Machine-learning estimates, not calculations

## I41md NbP(101) on Fm-3m Ni(110)
ML-r2SCAN+rVV10 results
separation work: 4.02 J/m^2